Estimated by a model fitted to DFT

- Al2O3, P_O-V_O pair, q = +1, θ-phase: ML-estimated r2SCAN diffusion barrier 2.74 eV
- 4H-SiC, Sn interstitial carrying total charge +4: ML-estimated HSE06 activation energy for migration 3.6 eV
- Cu2O (Pn-3m), migration of interstitial silicon, cuprite, charge +2: ML-r2SCAN migration enthalpy 0.81 eV
- GaN, Ni interstitial with charge +1, wurtzite: ML-estimated HSE06 diffusion barrier 0.81 eV
- WS2 (P63/mmc), migration of interstitial Ca, bulk 2H, charge +2: estimated r2SCAN migration energy 1.44 eV